{"compound": "Br5N11Ni36Pb3Zn12", "space_group": "P-6m2", "method": "ML-DFT-r2SCAN", "mass per unit volume [g/cc]": 7.96}
{"compound": "CaLaCo4Si2", "space_group": "P-6m2", "method": "ML-revTPSS", "mass per unit volume [g/cc]": 5.62}
{"compound": "S31Ta16", "space_group": "R3m", "method": "ML-DFT-r2SCAN", "mass per unit volume [g/cc]": 6.70}
{"compound": "As3H2KO9", "space_group": "P-1", "method": "ML-DFT-r2SCAN", "mass per unit volume [g/cc]": 3.48}
{"compound": "CaIrGa3", "space_group": "P2/m", "method": "ML-DFT-r2SCAN", "mass per unit volume [g/cc]": 7.78}
{"compound": "MgMn2Si4O12", "space_group": "C2", "method": "ML-r2SCAN+U", "mass per unit volume [g/cc]": 3.49}
{"compound": "F3Ge16H17N2O2", "space_group": "P-1", "method": "ML-r2SCAN+rVV10", "mass per unit volume [g/cc]": 3.34}
{"compound": "Ba2CeO6Zr", "space_group": "P21/c", "method": "ML-DFT-r2SCAN", "mass per unit volume [g/cc]": 6.28}
{"compound": "BaO4RbSb", "space_group": "P212121", "method": "ML-DFT-r2SCAN", "mass per unit volume [g/cc]": 5.12}
{"compound": "Ca2O7V2", "space_group": "C2/m", "method": "ML-DFT-r2SCAN", "mass per unit volume [g/cc]": 3.06}
{"compound": "CrFePtSe4", "space_group": "Imma", "method": "ML-DFT-r2SCAN", "mass per unit volume [g/cc]": 7.26}
{"compound": "AgSiZr2", "space_group": "P4/n", "method": "ML-DFT-r2SCAN", "mass per unit volume [g/cc]": 6.82}
{"compound": "C3Ca2N5", "space_group": "R-3m", "method": "ML-DFT-r2SCAN", "mass per unit volume [g/cc]": 2.09}
{"compound": "Ta3W", "space_group": "Cmcm", "method": "ML-DFT-r2SCAN", "mass per unit volume [g/cc]": 17.4}
{"compound": "AlMn2O2Zn2Zr7", "space_group": "Imm2", "method": "ML-DFT-r2SCAN", "mass per unit volume [g/cc]": 6.62}
{"compound": "TaCrIn2", "space_group": "Fm-3m", "method": "ML-DFT-r2SCAN", "mass per unit volume [g/cc]": 10.2}